Estimates for ideal, clean interfaces

ML-r2SCAN+rVV10 gives Pbca ZnSb(010) on top of P4/nmm AgLaOS(102) a work per unit area to separate the interface into two free surfaces of 0.68 J/m^2.
ML-r2SCAN+rVV10 predicts that R-3m Sb(0001) on top of P6/mmm SrAg5(0001) has a work per unit area to separate the interface into two free surfaces of 1.03 J/m^2.
ML-r2SCAN+rVV10 gives monazite-structured LaPO4(001) with a Pd(111) overlayer (remark: this method failed a lab check: a work of adhesion's change between two substrates) a reversible work per unit area to separate the interface into two free surfaces of 0.9 J/m^2.
ML-r2SCAN+rVV10 predicts that Pm-3m SrTl(111) on top of Pnma SrZnO2(001) (remark: this method failed a lab check: work of separation) has a work per unit area to separate the interface into two free surfaces of 1.44 J/m^2.
ML-r2SCAN+rVV10 predicts that Fm-3m ZrN(100) on top of P4/mmm MnGa(001) has a work per unit area to separate the interface into two free surfaces of 2.25 J/m^2.
ML-r2SCAN+rVV10 gives Pm-3m ScPd3(100) on top of P-3m1 MgBr2(0001) (remark: this method failed a lab check: work of separation) a work per unit area to separate the interface into two free surfaces of 0.4 J/m^2.
ML-r2SCAN+rVV10 gives P-6m2 MoC(10-10) on top of P-3m1 Ni2In3(01-11) a work per unit area to separate the interface into two free surfaces of 2.65 J/m^2.
ML-r2SCAN+rVV10 gives Pnnm FeSe2(001) on top of Pnna BiNbO4(100) a work per unit area to separate the interface into two free surfaces of 1.26 J/m^2.